Values estimated by a neural network:

Compound, Symmetry, System, Functional, Result
MgAg2SiSe4, I-42m, "Va_Ag migration, ion charge: 1, path: the easiest", ML-HSE06 on a learned potential's paths, migration barrier 0.5 eV
Ca2TaTi, R-3m, "paired Ta-on-Ti and Ti-on-Ta antisites, charge: 0", ML-r²SCAN, energy to exchange two nearby atoms 0.4 eV